Machine-learning estimates, not calculations

I4/m Hf5Te4 (110) deposited on P6_3/mmc AlTi4N3 (0001)
functional: ML-predicted r2SCAN+rVV10
work of separation (WoS): 2.6 J m⁻²

Cmcm NiB (110) deposited on P6/mmm TaB2 (10-11)
functional: ML-predicted r2SCAN+rVV10
work of separation (WoS): 3.1 J m⁻²